Machine-learning estimates, not calculations

At the ML-r2SCAN+rVV10 level, I4/mcm Fe2B(101) on P63/mmc Re(0001) shows a work of interfacial separation of 4.5 J/m². According to ML-r2SCAN+rVV10, Pnma PdSi(101) on P63/mmc Na3As(0001) (remark: this method failed a lab check: work of separation) has a work of interfacial separation of 1 J/m². At the ML-r2SCAN+rVV10 level, Fm-3m Al(111) on Pm-3n Mo3Ga(110) shows a work of interfacial separation of 4.6 J/m². According to ML-r2SCAN+rVV10, Fm3̄m Fe₃Al (100) on top of R3̄m Ba₃Nb₂O₈ (011̄2) (remark: this method failed a lab check: work of separation) has a work of interfacial separation of 1 J/m². At the ML-r2SCAN+rVV10 level, Pm-3m LaCd(110) on I4/mmm WSi2(110) shows a work of interfacial separation of 2.6 J/m². According to ML-r2SCAN+rVV10, Fm3̄m Pt (110) on top of R3̄m NaLuS₂ (101̄4) (remark: this method failed a lab check: work of separation) has a work of interfacial separation of 2.1 J/m². At the ML-r2SCAN+rVV10 level, Cmcm KCuO2(110) on R-3m RbErO2(10-14) shows a work of interfacial separation of 0.6 J/m². According to ML-r2SCAN+rVV10, Im-3m Ta(110) on P21/c La2Si2O7(011) (remark: this method failed a lab check: work of separation) has a work of interfacial separation of 1 J/m². According to ML-r2SCAN+rVV10, Pm3̄m MgPd (111) on top of R3̄m RbSmO₂ (101̄4) (remark: this method failed a lab check: work of separation) has a work of interfacial separation of 0.9 J/m². At the ML-r2SCAN+rVV10 level, C2/m Ni3Sn4(001) on Fm-3m K2PdCl6(111) (remark: this method failed a lab check: work of separation) shows a work of interfacial separation of 0.9 J/m². According to ML-r2SCAN+rVV10, an Ir (001) coating on Mo-ended Mo₃Si (110) (remark: this method has passed no lab check, and failed one on pairs that react) has a work of separation (WoS) of 5.9 J/m². At the ML-r2SCAN+rVV10 level, P4/mmm FePt (101) on top of Fd3̄m YRh₂ (111) shows a work of interfacial separation of 3.3 J/m². At the ML-r2SCAN+rVV10 level, P63/mcm Zr5Ge3(10-10) on P-4m2 Ga2AsP(100) [zincblende (110)] (remark: this method failed a lab check: work of separation) shows a work of interfacial separation of 2.6 J/m². According to ML-r2SCAN+rVV10, a Cu₃Au (111) coating on YSi (010) (remark: this method has passed no lab check, and failed one on pairs that react) has a work of separation (WoS) of 2.6 J/m². At the ML-r2SCAN+rVV10 level, I4/mmm TiAl₃ (001) on top of P3̄m1 SnS₂ (0001) (remark: this method failed a lab check: work of separation) shows a work of interfacial separation of 2.5 J/m². According to ML-r2SCAN+rVV10, a Cu (111) coating on Ti-ended Ti₃SiC₂ (0001) (remark: this method has passed no lab check, and failed one on pairs that react) has a work of separation (WoS) of 4.1 J/m². According to ML-r2SCAN+rVV10, Pbam Y₄C₅ (010) on top of P2₁3 RhSi (111) has a work of interfacial separation of 3.3 J/m². According to ML-r2SCAN+rVV10, Pnma TiSi (110) on top of F4̄3m BN (110) (remark: this method failed a lab check: work of separation) has a work of interfacial separation of 1.7 J/m². At the ML-r2SCAN+rVV10 level, a Ca (111) coating on Mo₂N (001) (remark: this method has passed no lab check, and failed one on pairs that react) shows a work of separation (WoS) of 1.8 J/m². According to ML-r2SCAN+rVV10, Im3̄m V (110) on top of R3̄m As (0001) has a work of interfacial separation of 2.6 J/m². According to ML-r2SCAN+rVV10, I4₁/amd MoB (001) on top of P3̄m1 TiSe₂ (0001) has a work of interfacial separation of 1.2 J/m². At the ML-r2SCAN+rVV10 level, Pm3̄m NiAl (110) on top of I4/m Ti₄O₅ (100) shows a work of interfacial separation of 2.4 J/m². According to ML-r2SCAN+rVV10, a CuPd (110) coating on Mo₂C (101) (remark: this method has passed no lab check, and failed one on pairs that react) has a work of separation (WoS) of 3.5 J/m². According to ML-r2SCAN+rVV10, Pm3̄m TaIr₃ (100) on top of Fm3̄m ZrB₁₂ (100) has a work of interfacial separation of 5.5 J/m². At the ML-r2SCAN+rVV10 level, Pm3̄m LaB₆ (111) on top of P6₂22 NbGe₂ (0001) shows a work of interfacial separation of 2.3 J/m². At the ML-r2SCAN+rVV10 level, P4₂/nmc ZrO₂ (100) on top of P2₁/c TaON (100) shows a work of interfacial separation of 1.7 J/m². At the ML-r2SCAN+rVV10 level, Immm Nb₃B₄ (001) on top of P4₂/mnm MgSb₂O₆ (100) (remark: this method failed a lab check: work of separation) shows a work of interfacial separation of 3.8 J/m². At the ML-r2SCAN+rVV10 level, P2₁3 PtAl (110) on top of P2₁2₁2₁ Ag₂GeO₃ (001) (remark: this method failed a lab check: work of separation) shows a work of interfacial separation of 2.9 J/m². At the ML-r2SCAN+rVV10 level, Pm3̄n Cr₃Si (111) on top of 6H SiC (0001)B (remark: this method failed a lab check: work of separation) shows a work of interfacial separation of 5.7 J/m². At the ML-r2SCAN+rVV10 level, P6/mmm FeSn(20-21) on P63/mmc Tl(10-10) shows a work of interfacial separation of 1.1 J/m². According to ML-r2SCAN+rVV10, P3̄m1 TiSe₂ (0001) on top of R3̄m KDyS₂ (101̄4) (remark: this method failed a lab check: work of separation) has a work of interfacial separation of 0.3 J/m². According to ML-r2SCAN+rVV10, an Ir (001) coating on W₂C (111) (remark: this method has passed no lab check, and failed one on pairs that react) has a work of separation (WoS) of 4.8 J/m².